Estimated by a model fitted to DFT

| Compound | Space group | Case | Functional | Result |
|---|---|---|---|---|
| SiC | P63mc | In atom at an interstitial site in the +1 charge state, 4H | ML-estimated r2SCAN | hopping barrier for long-range diffusion 2.24 eV |
| MgO | Fm-3m | Ni migration by the interstitial mechanism, rock-salt, charge +1 | ML-estimated r2SCAN | kinetic barrier to long-range diffusion 0.28 eV |
| BeO | - | Ga_int(+3), wurtzite | ML-r2SCAN | migration barrier 1.44 eV |
| zircon, ZrSiO4 | - | diffusing In interstitials in charge state +1 | estimated r2SCAN | kinetic barrier to long-range diffusion 0.19 eV |
| orthorhombic YF3 | - | interstitial As in the +1 charge state | ML-estimated r2SCAN | long-range migration barrier 0.9 eV |
| Ir | - | B on the Ir site paired with a Ir vacancy, fcc | ML-estimated r2SCAN | migration barrier 1.73 eV |
| bixbyite Y2O3 | - | P(O) diffusing via V(O) carrying total charge +1 | ML-estimated r2SCAN | migration energy 2.04 eV |
| TiO2 | - | Fe_Ti–V_Ti complex carrying total charge -3, rutile | ML-estimated HSE06 | diffusion barrier 1.83 eV |